Surrogate-model predictions

Ca on Zr's site next to S on O's site in monoclinic ZrO2 was studied in ML-predicted HSE06 (remark: shallow levels aren't counted), where its ε(+6/+4) − E_V equals 0.44 eV.

The B_Mg substitutional defect directly beside one Co atom in an interstitial position in rock-salt MgO was studied in ML-estimated HSE06, where its complex binding energy, B_Mg(+1) + Co_i(+3) → B_Mg–Co_i(+4) equals 0.35 eV.